Learned estimates of DFT results for materials that may not exist (not first-principles results).

| formula | symmetry | functional | adsorption energy of O by RPBE [eV] |
|---|---|---|---|
| AlZn$_2$CuSr (100) surface | Imm2 | ML-RPBE | -1.64 |